ML estimates for real and hypothetical materials (not calculations)

| compound | space group | functional | lowest plasma frequency [eV] |
|---|---|---|---|
| Y$_3$SeS$_2$ | P$\bar{3}$m1, no. 164 | ML-r2SCAN+rVV10 | 5.1 |
| Mg$_{10}$Pd$_6$Pt$_5$Au$_6$ | P4$_2$/mnm, no. 136 | ML-DFT (r2SCAN) | 4.2 |
| CuIn6Sb2 | P-62m | ML-r2SCAN+rVV10 | 5.0 |
| AuIrCu | Cmcm | ML-DFT (r2SCAN) | 3.3 |